Neither calculated nor measured, every value below is a machine-learned model's estimate of what the named method would find. Some random noise has been added.

The value we adopt for the ML-r2SCAN+rVV10 work of adhesion (energy per area to part the interface into relaxed surfaces, leaving the impurity where the energy is lower) of an overlayer of Bi(0001) on V-ended VB2(0001) (aluminium diboride type) with 13.0 nitrogen atoms per square nanometre at the buried interface (remark: this method has passed no lab check, and failed one on pairs that react) is about 0.40 J/m².
The entry for P on O's site next to interstitial W in cubic Sc2O3 (Ia-3) records the ML-HSE06 E_bind (positive means attraction) for neutral pair from neutral constituents as 3.73 eV.
The ML-HSE06 data give the pairing energy for neutral defects (> 0 is attractive) for the (Br_Si–La_Si) defect complex in diamond cubic silicon as 3.71 eV.
Property: pair binding energy (> 0 is attractive) for neutral defects; system: substitutional Cr next to substitutional Sn (Cr_Si–Sn_Si) in diamond cubic silicon (Fd-3m, No. 227); ML-HSE06 value: about 0.4 eV.
For the E$_{b}$ (neutral defects, energy released on pairing) of a nearest-neighbor Ag$_\text{i}$–Mg$_\text{Zr}$ pair in monoclinic ZrO$_{2}$ (P2$_{1}$/c, monoclinic), ML-HSE06 yields 4.8 eV.
For the interfacial segregation energy (energy at the preferred interface site, taking the semiconductor interior as zero) for the Au/Si(110) heterointerface hosting beryllium on the Si sublattice (remark: an idealized interface), the ML-r2SCAN value is about -1.2 eV.
For reference, the ML-r2SCAN+rVV10 work of adhesion (energy per area to part the interface into relaxed surfaces, leaving the impurity where the energy is lower) for AgMg(110) bonded to MoB(112) (α-MoB type) with 0.20 ML of chlorine in between (remark: this method has passed no lab check, and failed one on pairs that react) is 1.73 J/m².
In the ML-HSE06 description of S on As's site next to S on As's site in cubic BAs (F-43m), the pair binding energy for neutral defects (isolated defects minus complex) is about 1.3 eV.
Note on a nearest-neighbor Cu_Ge–Sn_Ge pair in diamond-cubic Ge (Fd-3m): association energy (neutral defects, isolated defects minus complex) with ML-HSE06 is about 0.08 eV.
This section concerns the Te_Si substitutional defect placed at the TiAl (L10)-on-Si(110) interface (remark: an idealized interface), whose segregation energy per dopant atom in ML-r2SCAN is about -2.50 eV.
Property: pairing energy (isolated defects minus complex) for neutral defects; system: In_{Si}-Ge_{Si} in diamond cubic elemental silicon (Fd-3m); ML-HSE06 value: 0.2 eV.
The ML-r2SCAN functional places the bulk-to-interface transfer energy (dopant energy at the best interface site minus that in the semiconductor) for interstitial gold located at the Si(100)/YIn3 boundary (remark: an idealized interface) at -3.81 eV.
Our ML-HSE06 estimate of the binding energy of the complex for neutral defects (positive means attraction) for Hf_i–H_As in aluminum arsenide is 2.64 eV.
The binding energy E_b (neutral pair from neutral constituents, positive = bound) for H at an interstitial site next to a vanadium substitutional in α-germanium, according to ML-HSE06, is 1.79 eV.
The ML-r2SCAN number for the interfacial segregation energy of one nitrogen atom in an interstitial position at the plane of contact between Cu2As and Si(100) (remark: an idealized interface) is about -0.50 eV.
The ML-r2SCAN relaxed work of adhesion for the interface between TiN(001) and TaN-ended Ta2N(11-21) (ε-Fe2N type) containing 10.8 chlorine atoms per square nanometre (remark: not checked against measurements) is 0.2 J/m².
The table lists the ML-r2SCAN best-site segregation energy (interface minus semiconductor interior) for an extra vanadium atom between lattice sites where Lu3Si5 (AlB2 type with ordered vacancies) meets Ge(110) (remark: an idealized interface) as -2.21 eV.
